A fitted model's guesses for real and hypothetical materials (not calculations):

With ML-r2SCAN, we obtain for orthorhombic Cs$_3$Sc$_3$ZnCo$_9$O$_{19}$ (Imm2) (T = 300 K) a percent of lattice heat conduction due to interband phonon tunneling of 10.
With ML-r²SCAN+rVV10, we obtain for Bi<sub>3</sub>Cu<sub>6</sub>K<sub>4</sub>NdS<sub>11</sub> (R-3m, no. 166) (at T = 300 K) a percent of lattice heat conduction due to interband phonon tunneling of 28.
With ML-r2SCAN, we obtain for trigonal KRa$_3$Ga$_3$Sn$_3$H$_4$ (P3m1) (T = 300 K) a percent of lattice heat conduction due to interband phonon tunneling of 3.
With ML-r²SCAN+rVV10, we obtain for hexagonal Li$_2$Zn$_2$CdSe$_4$ (P-62m) (T = 300 K) a percent of lattice heat conduction due to interband phonon tunneling of 3.
With ML-r2SCAN, we obtain for orthorhombic Li$_2$Hf$_8$CoTe$_2$O$_{15}$ (Cmcm) (T = 300 K) a percent of lattice heat conduction due to interband phonon tunneling of 6.
Calculations on rhombohedral CaNi$_8$MoS$_4$O$_{14}$ (R3) (T = 300 K) with ML-r²SCAN+U yield a percent of lattice heat conduction due to interband phonon tunneling of 14.
With ML-r²SCAN+U, we obtain for tetragonal Zn$_3$MnCr$_8$O$_{16}$ (P-4m2) (T = 300 K) a percent of lattice heat conduction due to interband phonon tunneling of 2.
With ML-r2SCAN, we obtain for HgAl2Se4 (Fd-3m) (at 300 K) a percent of lattice heat conduction due to interband phonon tunneling of 11.
Calculations on orthorhombic SrBiO$_2$F (Cmcm) (T = 300 K) with ML-r2SCAN yield a percent of lattice heat conduction due to interband phonon tunneling of 8.
Calculations on orthorhombic BaHf$_2$ZrF$_{14}$ (Cmm2) (T = 300 K) with ML-r2SCAN yield a percent of lattice heat conduction due to interband phonon tunneling of 51.
Calculations on orthorhombic Be$_7$GeN$_6$ (C222) (T = 300 K) with ML-r2SCAN yield a percent of lattice heat conduction due to interband phonon tunneling of 2.
Calculations on InGaSe3 (P61) (at 300 K) with ML-r2SCAN yield a percent of lattice heat conduction due to interband phonon tunneling of 8.
Calculations on rhombohedral Sn$_3$GeSe$_4$ (R3m) (T = 300 K) with ML-r²SCAN+rVV10 yield a percent of lattice heat conduction due to interband phonon tunneling of 12.
Calculations on tetragonal Li$_3$Y$_3$TlAsS$_8$ (P-4) (T = 300 K) with ML-r2SCAN yield a percent of lattice heat conduction due to interband phonon tunneling of 29.
Calculations on orthorhombic Ag$_2$CrF$_4$ (Cmcm) (T = 300 K) with ML-r²SCAN+U yield a percent of lattice heat conduction due to interband phonon tunneling of 22.
Calculations on RbLi2BS3 (Pnma) (at 300 K) with ML-r2SCAN yield a percent of lattice heat conduction due to interband phonon tunneling of 39.
Calculations on Sr3Al2P4 (Pnnm) (at 300 K) with ML-r²SCAN+rVV10 yield a percent of lattice heat conduction due to interband phonon tunneling of 5.
With ML-r2SCAN, we obtain for orthorhombic disodium pentasulfide (Pnma) (T = 300 K) a percent of lattice heat conduction due to interband phonon tunneling of 29.
With ML-r²SCAN+U, we obtain for rhombohedral SrMn(SeO$_4$)$_2$ (R-3) (T = 300 K) a percent of lattice heat conduction due to interband phonon tunneling of 35.
Calculations on AcZnSnP15 (P21) (at 300 K) with ML-r²SCAN+rVV10 yield a percent of lattice heat conduction due to interband phonon tunneling of 9.
With ML-r2SCAN, we obtain for monoclinic Sr$_2$ZrGeO$_6$ (P2$_1$/c) (T = 300 K) a percent of lattice heat conduction due to interband phonon tunneling of 15.
With ML-r²SCAN+U, we obtain for monoclinic Ni$_2$TeF$_8$ (C2/m) (T = 300 K) a percent of lattice heat conduction due to interband phonon tunneling of 18.
Calculations on Mg2MnSO6 (R3) (at 300 K) with ML-r²SCAN+U yield a percent of lattice heat conduction due to interband phonon tunneling of 4.
Calculations on Ag2FeSnS4 (P-42m) (at 300 K) with ML-r2SCAN yield a percent of lattice heat conduction due to interband phonon tunneling of 8.
With ML-r2SCAN, we obtain for monoclinic Tc$_2$Te$_4$S$_3$O$_9$ (P2$_1$/c) (T = 300 K) a percent of lattice heat conduction due to interband phonon tunneling of 14.
With ML-r2SCAN, we obtain for monoclinic Li$_2$SnTeO$_6$ (P2$_1$/c) (T = 300 K) a percent of lattice heat conduction due to interband phonon tunneling of 11.
With ML-r²SCAN+rVV10, we obtain for monoclinic KPrSnSe$_4$ (P2$_1$) (T = 300 K) a percent of lattice heat conduction due to interband phonon tunneling of 18.
With ML-r2SCAN, we obtain for monoclinic BaMnSi$_2$S$_6$ (C2/c) (T = 300 K) a percent of lattice heat conduction due to interband phonon tunneling of 17.
Calculations on monoclinic Cs$_2$GeS$_4$ (C2/m) (T = 300 K) with ML-r²SCAN+rVV10 yield a percent of lattice heat conduction due to interband phonon tunneling of 14.
Calculations on monoclinic Zn$_2$FeTaO$_6$ (P2$_1$/c) (T = 300 K) with ML-r²SCAN+U yield a percent of lattice heat conduction due to interband phonon tunneling of 19.
With ML-r2SCAN, we obtain for Y2MgZrO6 (P21/c) (at 300 K) a percent of lattice heat conduction due to interband phonon tunneling of 17.
With ML-r²SCAN+rVV10, we obtain for tetragonal Sr$_2$MgSb$_2$ (P4$_2$/mcm) (T = 300 K) a percent of lattice heat conduction due to interband phonon tunneling of 6.